Machine-learning estimates, not calculations

With ML-HSE06, we obtain for one Ti atom in place of a host Si atom with substitutional As on the C site as its nearest neighbour in 4H-SiC [P63mc] a pair binding energy at total charge +1 of 0.46 eV.